# ML estimates for materials that may not exist

[ML-DFT-r2SCAN] Sc₈Ru₂Na (space group Imm2): absorption of a small sphere in water (700 to 1350 nm) = 5.6 μm²/μm³
[ML-DFT-r2SCAN] Ba₂Ag₃Ir (space group Imm2): resistivity times mean free path along best axis = 26 ×10⁻¹⁶ Ω m²